Approximate values: calculated results with some random noise added.

Property: work of separation per unit area; system: GeAsSe(001) (Pnna) on a HgI₂(001) (P4₂/nmc) substrate; approximate r²SCAN+rVV10 value: 0.27 J/m2.
The predicted (−/3−) transition level above the valence band for a phosphorus–hafnium defect pair (PSi–HfSi) in β-silicon nitride, using approximate PBE0, is about 4.68 eV.
Question: For a tin–aluminum defect pair (SnIn–AlGa) in IGZO (InGaZnO₄) (P2/m, alloy in an ordered configuration), what is the Eb for (Al_Ga-Sn_In)• formed from Al_Ga× + Sn_In• (positive = bound) in approximate PBE0? Answer: about -0.09 eV.
Applied to YScO₃(100) (Pnma) contacted by TiSi₂(021) (Cmcm) (remark: this method failed a lab check: a barrier's change between two metals on one substrate), approximate r²SCAN+rVV10 with HSE06 band edges gives the φBn as about 2.5 eV.
Approximate HSE06 (Ansatz, unrelaxed, k points: 2) predicts the change in n-type Schottky barrier height for sample 11 of silicon contacted by amorphous Ti₀.₅₀Si₀.₅₀ with the Si atom at site 3 of plane 1 (adjacent to 6 Ti and 2 Si) replaced by S to be 0.0 eV.
Entry for Al₄C₃(0001) (R-3m) contacted by NbAs(001) (I4₁md) (remark: this method failed a lab check: a barrier's change between two metals on one substrate): approximate r²SCAN+rVV10 with HSE06 band edges φBp = 1.87 eV.
The value we adopt for the approximate r²SCAN segregation energy E_seg from the In₀.₅Ga₀.₅P interior of interstitial F at the In₀.₅Ga₀.₅P/GaAs(001) interface (1.56×10¹⁴/cm²) is -0.3 eV.
For a hydrogen–silicon defect pair (Hᵢ–Si_N) in β-silicon nitride, approximate HSE gives the metastable (0/−) acceptor level below the conduction band as about 0.76 eV.
Estimated (2+/+) double donor level below the conduction band for an oxygen–zirconium defect pair (Oᵢ–Zr_Y) in cubic yttria (Ia-3) (approximate HSE): about 5.18 eV.
System: Nd₂O₂Se(01-11) (P-3m1) on a CsH(100) (Fm-3m) substrate; functional: approximate r²SCAN+rVV10; work of separation per unit area: 0.1 J/m2.
Question: For diffusion of aluminum-site silicon via aluminum vacancies in aluminum (Al), what is the 3D migration barrier in approximate r²SCAN? Answer: about 1.09 eV.
The approximate HSE result for the relative energy of the interface interstitial (main interface site as zero) of Cl as an interstitial at the interface of Ge on Si0.25Ge0.75(001) (1.59×10¹⁴ per cm²) (remark: another sort of site lies lower; the alloy is an ordered stand-in) is about -0.1 eV.
Approximate r²SCAN+rVV10 with HSE06 band edges hole barrier from GaSe into LaOI for a LaOI/GaSe heterobilayer (remark: this method failed a lab check: barrier for holes): about 0.92 eV.
The Eb for neutral defects (positive = bound) for a silicon–carbon defect pair (SiGa–CAs) in CuAu-type InGaAs₂ (alloy in an ordered configuration) (remark: C_As–Si_Ga(0) can rearrange into a lower defect), according to approximate HSE, is about 1.17 eV.
